crystal  functional  remark  static dielectric constant
Al23.5Y21.7O29.1N25.8 glass  ML-r2SCAN  a learned potential made the glass  15.5